Machine-learning estimates, not calculations

Calculations on a nearest-neighbor pair of an O atom at an interstitial site and substitutional Cu on the Y sublattice in cubic Y2O3 [Ia-3] with ML-predicted HSE06 (remark: shallow levels aren't counted) yield a -1/-3 level, VBM-referenced of 2.51 eV. Calculations on calcium at a gallium site paired with interstitial sodium in wurtzite GaN [P63mc] with ML-estimated HSE06 (remark: shallow levels aren't counted) yield a +1/0 level, VBM-referenced of 0.19 eV. Calculations on a single Ti atom replacing Al next to an extra Cu atom between lattice sites in rhombohedral LaAlO3 with estimated HSE06 (remark: shallow levels aren't counted) yield a +4/+3 charge-state transition energy above the VBM of 0.4 eV. Calculations on a complex of Cu substituting for Zr and interstitial O at nearest-neighbour separation in HfZrO4 [Pc] (an ordered alloy) with ML-HSE06 (remark: shallow levels aren't counted) yield a ε(+1/0) referenced to the valence band edge of 1.17 eV. Calculations on Ga on the Ge sublattice in the first coordination shell of Zn substituting for Ge in α-Ge with surrogate HSE06 (remark: shallow levels aren't counted) yield a ε(-2/-3) − E_V of 0.5 eV. Calculations on an interstitial Cu atom adjacent to the C_O substitutional defect in B4 ZnO with surrogate HSE06 (remark: shallow levels aren't counted) yield a thermodynamic +4/+2 level above the valence band of 0.06 eV. With surrogate HSE06, we obtain for Al on the Ti sublattice with substitutional W on the Ti site as its nearest neighbour in tetragonal SrTiO3 (remark: shallow levels aren't counted) a ε(0/-1) above the valence band maximum of 3.35 eV. With ML-HSE06, we obtain for a complex of Sc replacing a Hf atom and a Si_Hf substitution in ferroelectric orthorhombic HfO2 (remark: shallow levels aren't counted) a transition level above valence band (-2/-3) of 5.23 eV. With ML-HSE06, we obtain for the Ag_Si-Cl_i pair in 3C-SiC [F-43m] (remark: shallow levels aren't counted) a transition level above valence band (0/-1) of 1.07 eV. Calculations on the nearest-neighbour configuration of an empty As lattice site and one Hf atom in place of a host Al atom in zinc-blende AlAs [F-43m] with surrogate HSE06 (remark: shallow levels aren't counted) yield a E(+2/+1) − E_VBM of 0.77 eV. With ML-HSE06, we obtain for one Fe atom in place of a host Al atom next to interstitial Co in α-Al2O3 (remark: shallow levels aren't counted) a thermodynamic charge transition level (-2/-3) from the valence band of 7.86 eV. With surrogate HSE06, we obtain for Fe on the Al sublattice directly beside an extra N atom between lattice sites in 2H-AlN (remark: shallow levels aren't counted) a 0/-1 thermodynamic level (from VBM) of 2.89 eV. Calculations on a nearest-neighbor pair of a Zn_Ga substitution and an In_Ga substitution in beta-Ga2O3 [C2/m] with ML-estimated HSE06 (remark: shallow levels aren't counted) yield an energy of the +1/0 transition above the valence band top of 0.65 eV. Calculations on Ti on Sc's site next to Zr on Sc's site in cubic Sc2O3 with ML-HSE06 (remark: shallow levels aren't counted) yield a ε(0/-1) − E_V of 5.38 eV. Calculations on Pd at a site normally held by Si and an extra Li atom between lattice sites side by side in silicon with surrogate HSE06 (remark: shallow levels aren't counted) yield a transition level above valence band (0/-1) of 0.92 eV. Calculations on a complex of gallium substituting for silicon and a beryllium atom at an interstitial site in α-quartz SiO2 [P3221] with ML-HSE06 (remark: shallow levels aren't counted) yield a transition level for +1/-1 relative to the VBM of 6.12 eV. With ML-predicted HSE06, we obtain for P on In's site next to Sr on In's site in zinc-blende InP (remark: shallow levels aren't counted) a thermodynamic +1/0 level above the valence band of 1.27 eV. Calculations on P on O's site next to S on O's site in c-In2O3 with ML-predicted HSE06 (remark: shallow levels aren't counted) yield a E(+1/-1) − E_VBM of 2.47 eV. With ML-HSE06, we obtain for a complex of interstitial Ti and a single Mn interstitial at nearest-neighbour separation in rutile TiO2 [P42/mnm] (remark: shallow levels aren't counted) a ε(+2/+1) above the valence band maximum of 3.04 eV. With ML-predicted HSE06, we obtain for a nearest-neighbor pair of Na substituting for Hf and Ga at a Hf site in hafnon, HfSiO4 (remark: shallow levels aren't counted) a thermodynamic charge transition level (0/-1) from the valence band of 0.81 eV. Calculations on K on Ga's site next to Zr on In's site in In0.5Ga0.5As, with In and Ga in alternate (001) planes (the real alloy is mostly random) with ML-predicted HSE06 (remark: shallow levels aren't counted) yield a +1/0 ionization level above the VBM of 0.12 eV. Calculations on the 1NN complex of one Te atom in place of a host O atom with one Sc atom in place of a host Ge atom in argutite (GeO2) with estimated HSE06 (remark: shallow levels aren't counted) yield a transition level above valence band (+1/0) of 1.7 eV. With ML-estimated HSE06, we obtain for the W_Si-V_O pair in ZrSiO4 [I41/amd] (remark: shallow levels aren't counted) a transition level for +1/0 relative to the VBM of 4.34 eV. Calculations on a nearest-neighbor pair of platinum in place of one carbon atom and a silver atom occupying a carbon site in C [Fd-3m] with surrogate HSE06 (remark: shallow levels aren't counted) yield a ε(+1/0) above the valence band maximum of 1.45 eV. With estimated HSE06, we obtain for substitutional Cl on the O site as a nearest neighbour of Nb substituting for Zr in monoclinic ZrO2 [P21/c] (remark: shallow levels aren't counted) a ε(+1/0) referenced to the valence band edge of 4.07 eV. Calculations on a nearest-neighbor pair of yttrium in place of one silicon atom and selenium substituting for nitrogen in β-Si3N4 [P63/m] with ML-predicted HSE06 (remark: shallow levels aren't counted) yield a +2/+1 ionization level above the VBM of 0.05 eV. With surrogate HSE06, we obtain for a complex of W occupying one Ga site and a vacancy on the P sublattice at nearest-neighbour separation in zinc-blende GaP (remark: shallow levels aren't counted) a (+1/0) level measured from the valence band maximum of 0.81 eV. Calculations on a nearest-neighbor pair of an extra, interstitial iron atom and aluminum in place of one magnesium atom in periclase (MgO) with ML-estimated HSE06 (remark: shallow levels aren't counted) yield a transition level for 0/-1 relative to the VBM of 6.51 eV. With ML-HSE06, we obtain for Te substituting for O as a nearest neighbour of an interstitial N atom in Cu2O [Pn-3m] (remark: shallow levels aren't counted) a transition level above valence band (0/-1) of 1.26 eV. With estimated HSE06, we obtain for a nearest-neighbor pair of Na in place of one Ga atom and Ag replacing an In atom in InGaZnO4 [P2/m] (an ordered alloy) (remark: shallow levels aren't counted) a position of the -3/-4 level above the VBM of 2.24 eV. With ML-predicted HSE06, we obtain for P on Si's site next to S on Si's site in SiGe, ordered as zinc blende (the real alloy is random) (remark: shallow levels aren't counted) a ε(+1/0) above the valence band maximum of 1.01 eV.